# Output of a DFT surrogate for real and hypothetical materials

Calculations on AuIr deposited on SiO2 with ML-DFT (r2SCAN) (remark: a learned potential made the glass; this method failed a lab check) yield an effective work function of 4.77 eV.

With ML-DFT (r2SCAN), we obtain for Hf3Pt deposited on SiO2 (remark: a learned potential made the glass; this method failed a lab check) an effective work function of 3.71 eV.